1L-antimonene contacted by Pb (100); ML-r2SCAN+rVV10; unrelaxed work of separation 0.38 J/m²
1L-MoSe$_{2}$ contacted by NiSi$_{2}$ (111); ML-r2SCAN+rVV10; unrelaxed work of separation 0.39 J/m²
1L-MoS$_{2}$ contacted by Ni (111); ML-r2SCAN+rVV10; unrelaxed work of separation 1.46 J/m²
1L-WS$_{2}$ contacted by CuZn (110); ML-r2SCAN+rVV10; unrelaxed work of separation 0.53 J/m²
1L-HfS$_{2}$ contacted by IrO$_{2}$ (110); ML-r2SCAN+rVV10; unrelaxed work of separation 0.35 J/m²
monolayer antimonene on Ta(110); ML-r2SCAN+rVV10; unrelaxed work of separation 1.82 J/m²
1L-BiOCl contacted by VTe$_{2}$; ML-r2SCAN+rVV10; unrelaxed work of separation 0.22 J/m²
1L-antimonene contacted by Pt (110); ML-r2SCAN+rVV10; unrelaxed work of separation 3.27 J/m²